At the ML-DFT-r2SCAN level, tetragonal Pd4BiGa4Al7Ba2 (I-4, tetragonal) shows an average interband ε₂ between 800 and 2500 nm of 39.9.
At the ML-DFT-r2SCAN level, orthorhombic GaIn3Sc3Y9 (Imma, orthorhombic) shows a color coordinate L* of 76.8.